# Predictions of a model fitted to DFT

an ML model of the study of adsorption in HSE06+D4 (starting from r2SCAN's structures) run on (001) C30H18O6 surface (#2) finished: S adsorption energy (HSE06+D4) = 0.42 eV
an ML model of the study of adsorption in HSE06 (starting from r2SCAN's structures) run on cupric telluride (CuTe) (#166), (01-12) slab finished: H adsorption energy (HSE06) = 0.19 eV
ML-RPBE run on TbRhIn (P-62m), (11-21) surface finished: energy of carbon adsorption with the revised Perdew–Burke–Ernzerhof (RPBE) functional = 2.89 eV
ML-RPBE run on manganese silicide (MnSi) (#198), (100) slab finished: energy of chlorine adsorption with the revised Perdew–Burke–Ernzerhof (RPBE) functional = -1.12 eV
ML-RPBE run on Ni12Al4C (P4/mmm), (101) surface finished: energy of hydrogen adsorption with the revised Perdew–Burke–Ernzerhof (RPBE) functional = -0.67 eV
ML-DFT (r2SCAN) run on (100) PbFe2Sc6 surface (#71) finished: ΔE_H* (r2SCAN) = -1.11 eV
ML-RPBE run on (010) MoSc2O6 surface (#61) finished: ΔE_OH* (RPBE) = 1.46 eV
ML-DFT (r2SCAN) run on (121) Fe4LaB4 surface (#86) finished: ΔE_H* (r2SCAN) = -0.91 eV
ML-BEEF-vdW, on RPBE's structures run on (111) Ni6Mg2C surface (#225) finished: H adsorption energy (BEEF-vdW) = -0.76 eV
ML-RPBE run on (0001) GaRu3Cu2 surface (#164) finished: ΔE_OH* (RPBE) = 0.12 eV
ML-DFT (r2SCAN) run on (10-12) Rb2Si3O7 surface (#194) finished: ΔE_O* (r2SCAN) = 1.69 eV
ML-DFT (r2SCAN) run on (113) Zr3Co5La surface (#63) finished: r²SCAN adsorption energy of CH3 = -0.18 eV